# Properties predicted by machine learning for materials that may not exist (not calculations)

junction between PbSnO₃ and KNbO₃ grown on K₀.₅Ag₀.₅Ta₀.₇₅Sb₀.₂₅O₃(001)
functional: an ML model of a dielectric-dependent hybrid+SOC
remark: this method failed a lab check
valence band offset (PbSnO₃ relative to KNbO₃): 0.42 eV

junction between β-Ga₁.₅Al₀.₅O₃ and β-Al₁.₂₅In₀.₅Ga₀.₂₅O₃ grown on β-Al₀.₂₅In₀.₂₅Ga₁.₅O₃(010)
functional: an ML model of a dielectric-dependent hybrid+SOC
remark: this method failed a lab check
valence band offset (β-Al₀.₅Ga₁.₅O₃ relative to β-Al₁.₂₅In₀.₅Ga₀.₂₅O₃): 0.24 eV